Estimates for ideal, clean interfaces

| formula | method | remark | work of separation [J/m²] |
|---|---|---|---|
| Cs(100) on top of ZnSe2(100) | surrogate r2SCAN+rVV10 | this method failed a lab check: work of separation | 0.93 |
| Cu3Al(100) on top of Ni3B(001) | surrogate r2SCAN+rVV10 | - | 3.9 |
| Os(0001) on Ni2B(101) (CuAl2 type) | surrogate r2SCAN+rVV10 | this method has passed no lab check, and failed one on pairs that react | 5.16 |
| Hf(0001) on Ni2Si(101) (Co2Si type) | surrogate r2SCAN+rVV10 | this method has passed no lab check, and failed one on pairs that react | 4.46 |
| YMg(110) on top of ZnSiO3(110) | surrogate r2SCAN+rVV10 | this method failed a lab check: work of separation | 2.16 |
| Ti(0001) on top of SrCaGe(100) | surrogate r2SCAN+rVV10 | this method failed a lab check: work of separation | 1.46 |
| Ba2TiSi2O8(100) on top of ZnTiO3(0001) | surrogate r2SCAN+rVV10 | - | 1.01 |
| tetragonal MoO2(100) on top of Hf3Si2(100) | surrogate r2SCAN+rVV10 | - | 2.88 |